Surrogate-model predictions

When the B interstitial carrying total charge +1 in rhombohedral YOF is calculated with estimated HSE06, the rate-limiting migration barrier is 1 eV.
We ran estimated r2SCAN on Ag migration by the vacancy mechanism in GeO2 in P42/mnm (rutile, on Ge's site, paired with a vacancy of Ge, charge -6) and found that its kinetic barrier to long-range diffusion is 2.34 eV.
When diffusing Cr interstitials, q = 0 in BN (hexagonal) is calculated with ML-predicted HSE06, the migration barrier is 0.22 eV.
We ran ML-estimated HSE06 on the 0 state of Sn(Ge) diffusing via V(Ge) in Ge (diamond-cubic) and found that its diffusion barrier is 1.12 eV.
We ran ML-predicted r2SCAN on substitutional Zn on the Si sublattice diffusing with a Si vacancy [-2] in SiC in P63mc (4H) and found that its migration barrier is 3.74 eV.
When interstitially diffusing Ge, q = +2 in TiO2 (rutile) is calculated with ML-r2SCAN, the rate-limiting migration barrier is 0.79 eV.
We ran surrogate r2SCAN on P_N with a neighbouring V_N, q = +3 in Si3N4 (β-phase) and found that its diffusion barrier is 3.81 eV.
We ran ML-predicted HSE06 on Mn on interstitial sites, q = 0 in ZrO2 in P21/c (monoclinic) and found that its hopping barrier for long-range diffusion is 2.47 eV.
We ran ML-predicted r2SCAN on interstitial Si carrying total charge +2 in Cu2O in Pn-3m (cuprite) and found that its activation energy for migration is 0.91 eV.
We ran ML-HSE06 on vacancy-assisted C on Se sites (with V_Se) [+2] in ZnSe in F-43m (zinc-blende) and found that its long-range migration barrier is 1.74 eV.
When Si_int, q = +2 in α-Al2O3 is calculated with ML-estimated r2SCAN, the migration energy is 2.53 eV.
When interstitial W atoms, q = +2 in tetragonal SrTiO3 is calculated with estimated r2SCAN, the activation energy for migration is 2.35 eV.
We ran estimated r2SCAN meta-GGA on diffusion of interstitial vanadium in zinc-blende AlAs (q = -1) and found that its migration barrier is 1.3 eV.
When migration of interstitial Ru in InGaAs2 in P-4m2 (ordered zinc-blende, charge +1) is calculated with surrogate r2SCAN, the migration barrier is 0.63 eV.
When diffusing Br interstitials in charge state +3 in ZnTe in F-43m (zinc-blende) is calculated with ML-predicted r2SCAN, the activation energy for migration is 0.92 eV.
When P_int carrying total charge -1 in WSe2 in P63/mmc (bulk 2H) is calculated with ML-estimated r2SCAN, the energy barrier for diffusion (excluding formation) is 1.22 eV.